Crystal; Space group; Functional; Absorption of a small sphere in water (700 to 1350 nm) [μm²/μm³]
SrPd2Sn2; I4/mmm; ML-r2SCAN; 6.40
Ti4Ge3PtO8; Cmcm; ML-r2SCAN+U+rVV10; 5.24
CaPtGa3; Cmcm; ML-r2SCAN; 4.56
NdIn2Sn5SbRh; P63mc; ML-r2SCAN; 3.16